Machine-learning estimates, not calculations

Task: estimate the surrogate HSE06 result for an interstitial fluorine atom next to a bromine-for-oxygen substitution (Fᵢ–Br_{O}) in HfO₂ (Pca2₁, No. 29).
Answer: association energy for Fermi energy at the conduction band edge (positive means attraction) 0.56 eV

Task: estimate the ML-HSE06 result for a titanium-for-gallium substitution next to a titanium-for-gallium substitution (Ti_{Ga}–Ti_{Ga}) in monoclinic Ga₂O₃.
Answer: association energy for Ti_{Ga}⁰ + Ti_{Ga}⁺ ⇌ (Ti_{Ga}–Ti_{Ga})⁺ (positive means attraction) 0.1 eV

Q: What does ML-predicted HSE06 give for a phosphorus-for-silicon substitution next to a hafnium-for-silicon substitution (P_{Si}–Hf_{Si}) in β-Si₃N₄?
A: The association energy for Hf_{Si}²⁻ + P_{Si}⁻ ⇌ (Hf_{Si}–P_{Si})³⁻ (positive means attraction) is 1.08 eV.

Task: estimate the ML-HSE06 result for a phosphorus-for-indium substitution next to a lanthanum-for-indium substitution (P_{In}–La_{In}) in cubic In₂O₃.
Answer: association energy for Fermi energy at mid-gap (positive means attraction) 0.49 eV

Q: What does ML-estimated HSE06 give for an interstitial oxygen atom next to an interstitial manganese atom (Oᵢ–Mnᵢ) in diamond cubic Si (Fd3̄m, No. 227)?
A: The association energy for Fermi energy at the valence band edge (positive means attraction) is 0.62 eV.

Task: estimate the ML-estimated HSE06 result for Nb on Zr's site next to interstitial C in monoclinic ZrO2 (P21/c).
Answer: association energy for Nb_{Zr}⁺ + Cᵢ⁴⁺ ⇌ (Nb_{Zr}–Cᵢ)⁵⁺ (positive means attraction) -0.32 eV

Q: What does ML-predicted HSE06 give for a phosphorus-for-silicon substitution next to a germanium-for-silicon substitution (P_{Si}–Ge_{Si}) in 3C-SiC?
A: The association energy for neutral defects (positive means attraction) is -0.01 eV.

Q: What does estimated HSE06 give for a hafnium-for-indium substitution next to an arsenic-for-phosphorus substitution (Hf_{In}–As_{P}) in zincblende InP (F4̄3m, No. 216)?
A: The association energy for As_{P}⁰ + Hf_{In}⁺ ⇌ (As_{P}–Hf_{In})⁺ (positive means attraction) is 0 eV.

Task: estimate the estimated HSE06 result for Ca on Al's site next to Mg on Al's site in theta-Al2O3 (C2/m).
Answer: association energy for Ca_{Al}⁻ + Mg_{Al}⁻ ⇌ (Ca_{Al}–Mg_{Al})²⁻ (positive means attraction) -0.52 eV

Q: What does ML-estimated HSE06 give for interstitial Cu next to interstitial O in HfZrO4 (Pc) (an ordered alloy)?
A: The association energy for neutral defects (positive means attraction) is 3.75 eV.

Task: estimate the surrogate HSE06 result for an interstitial chlorine atom next to a phosphorus-for-nitrogen substitution (Clᵢ–P_{N}) in wurtzite GaN (P6₃mc, No. 186).
Answer: association energy for P_{N}⁰ + Clᵢ⁰ ⇌ (P_{N}–Clᵢ)⁰ (positive means attraction) 0.26 eV

Q: What does estimated HSE06 give for a lithium-for-indium substitution next to a hafnium-for-gallium substitution (Li_{In}–Hf_{Ga}) in InGaZnO₄ (P2/m, No. 10) (compositionally ordered alloy)?
A: The association energy for Fermi energy at the valence band edge (positive means attraction) is -0.03 eV.

Task: estimate the ML-predicted HSE06 result for a carbon-for-oxygen substitution next to an aluminum-for-magnesium substitution (C_{O}–Al_{Mg}) in B1 MgO.
Answer: association energy for Al_{Mg}⁺ + C_{O}⁰ ⇌ (Al_{Mg}–C_{O})⁺ (positive means attraction) 0.41 eV

Task: estimate the ML-HSE06 result for a tin-for-gallium substitution next to a molybdenum-for-gallium substitution (Sn_{Ga}–Mo_{Ga}) in zincblende GaAs (F4̄3m, No. 216).
Answer: association energy for Mo_{Ga}⁺ + Sn_{Ga}⁺ ⇌ (Mo_{Ga}–Sn_{Ga})²⁺ (positive means attraction) -0.19 eV

Task: estimate the ML-estimated HSE06 result for a complex of boron replacing copper and chlorine replacing oxygen in cuprite (Cu2O).
Answer: association energy for Fermi energy at the valence band edge (positive means attraction) -0.78 eV

Q: What does ML-HSE06 give for a beryllium-for-cadmium substitution next to an arsenic-for-tellurium substitution (Be_{Cd}–As_{Te}) in sphalerite-type CdTe?
A: The association energy for As_{Te}⁺ + Be_{Cd}⁰ ⇌ (As_{Te}–Be_{Cd})⁺ (positive means attraction) is 0.17 eV.

Q: What does surrogate HSE06 give for an interstitial potassium atom next to a fluorine-for-oxygen substitution (Kᵢ–F_{O}) in low quartz (SiO₂)?
A: The association energy for F_{O}⁺ + Kᵢ⁺ ⇌ (F_{O}–Kᵢ)²⁺ (positive means attraction) is -0.86 eV.

Q: What does surrogate HSE06 give for an interstitial nickel atom next to a titanium-for-boron substitution (Niᵢ–Ti_{B}) in cubic BAs (F4̄3m, No. 216)?
A: The association energy for Ti_{B}⁰ + Niᵢ⁰ ⇌ (Ti_{B}–Niᵢ)⁰ (positive means attraction) is 0.26 eV.

Task: estimate the ML-predicted HSE06 result for substitutional silicon next to substitutional palladium (Si_{Ge}–Pd_{Ge}) in Ge-I.
Answer: association energy for Pd_{Ge}²⁻ + Si_{Ge}⁰ ⇌ (Pd_{Ge}–Si_{Ge})²⁻ (positive means attraction) -0.07 eV

Q: What does ML-predicted HSE06 give for a silicon-for-oxygen substitution next to a carbon-for-beryllium substitution (Si_{O}–C_{Be}) in wurtzite BeO (P6₃mc, No. 186)?
A: The association energy for C_{Be}²⁻ + Si_{O}²⁻ ⇌ (C_{Be}–Si_{O})⁴⁻ (positive means attraction) is 1.77 eV.

Task: estimate the ML-predicted HSE06 result for a phosphorus-for-oxygen substitution next to a hafnium-for-zinc substitution (P_{O}–Hf_{Zn}) in zincite (ZnO).
Answer: association energy for Hf_{Zn}²⁺ + P_{O}⁺ ⇌ (Hf_{Zn}–P_{O})³⁺ (positive means attraction) -0.7 eV

Q: What does estimated HSE06 give for an interstitial fluorine atom next to a silver-for-germanium substitution (Fᵢ–Ag_{Ge}) in zincblende SiGe (F4̄3m, No. 216) (compositionally ordered alloy)?
A: The association energy for Ag_{Ge}⁻ + Fᵢ⁺ ⇌ (Ag_{Ge}–Fᵢ)⁰ (positive means attraction) is 0.95 eV.

Q: What does ML-predicted HSE06 give for an interstitial chromium atom next to a magnesium-for-boron substitution (Crᵢ–Mg_{B}) in hexagonal BN?
A: The association energy for neutral defects (positive means attraction) is 4.42 eV.

Q: What does estimated HSE06 give for substitutional tellurium next to substitutional palladium (Te_{C}–Pd_{C}) in C (Fd3̄m, No. 227)?
A: The association energy for Pd_{C}⁻ + Te_{C}⁺ ⇌ (Pd_{C}–Te_{C})⁰ (positive means attraction) is 4.81 eV.